Estimates, from a fitted model

ML-estimated phonon thermal conductivity [W/mK]:
P-3m1 Mg3Sb1.2Y0.3Bi0.49Te0.01: 1.20
Ba3Sb1.35As0.15Bi0.49Te0.01: 0.59
NbCoBr: 4.52
Zn6LiBa4As7: 1.65
Ag3In2Ce3Rb2Se10: 0.86
Mg2YbAs2: 3.98
R-3m Ga2Te4Sn: 0.87
Bi2AlNd: 2.81